According to ML-r2SCAN+rVV10, amorphous Ni72K28 oxide (remark: a learned potential made the glass) has a dens. of 4.47 g/cm^3.
At the ML-r2SCAN+rVV10 level, amorphous Zn0.67Ge0.18W0.1Al0.05O1.4 (remark: a learned potential made the glass) shows a dens. of 5.49 g/cm^3.